amorphous W53B40N7 by ML-r²SCAN (remark: a learned potential made the glass; the modulus is about 15% above a fully relaxed glass's) => modulus of elasticity in tension 300 GPa
amorphous W33Sb9Se58 by ML-r2SCAN with HSE06's shift (remark: a learned potential made the glass; this method failed a lab check) => predicted Eg (Tauc) 1.81 eV
calcium orthogermanate (No. 62) by ML-r²SCAN (remark: without LO-TO splitting) => maximum zone-center phonon frequency (no LO-TO splitting) 777 cm-1
CaIr on top of amorphous hafnium oxide, interfacial oxygen 2 nm⁻² by ML-r²SCAN (remark: a learned potential made the glass; this method failed a lab check) => effective metal work function 3.49 eV
Ca4OS3 (No. 31) by ML-r2SCAN+rVV10 => hole effective mass mp* 1.61 m₀
YSc3N (yttrium scandium nitride) (No. 31) by ML-r²SCAN => G-modulus 42.8 GPa
PtW on top of amorphous silica by ML-r²SCAN (remark: a learned potential made the glass; this method failed a lab check) => effective metal work function 4.66 eV
In0.25Al0.0625Ga0.6875Sb/In0.125Al0.875As0.1875Sb0.8125 heterojunction, pseudomorphic on ZnTe(110) by ML-HSE06+SOC (remark: this method failed a lab check) => CBO (second layer relative to the first layer) 0.32 eV
C16Ca7MnO32 (No. 14), N substitutional on O by ML-HSE06 (remark: further charges may be stable) => (0/-) CTL above the VBM 2.13 eV
PdAs (palladium arsenide) (No. 194), (10-10)-oriented surface by ML-r²SCAN => work function 4.89 eV
a-Co29Fe57Y14 by ML-r²SCAN (remark: a learned potential made the glass) => energy of formation from the elements 0.06 eV per atom
F2Pd5Si2 (No. 166) by ML-r²SCAN => E_f -1.03 eV per atom
BaCdHg3MnS6 (No. 36) by ML-r²SCAN => predicted E_gap 0.97 eV
amorphous As41Ga3Te56 by ML-r2SCAN+rVV10 (remark: a learned potential made the glass) => mass per unit volume 5.37 g/cc
cadmium (0001) bonded to orthorhombic perovskite-type sodium tantalate (120) by ML-r2SCAN+rVV10 with HSE06 band edges => n-type SBH -0.10 eV
single-layer tin monosulfide/cobalt disilicide (110) interface by ML-r2SCAN+rVV10 with HSE06 band edges (remark: this method failed a lab check) => n-type SBH 1.10 eV